Estimated by a model fitted to DFT

We ran estimated r2SCAN+rVV10 on the orthorhombic Pt3Ge2(100)/tetragonal CaZnF4(112) interface (remark: this method failed a lab check: work of separation) and found that its W_sep is 0.7 J/m^2.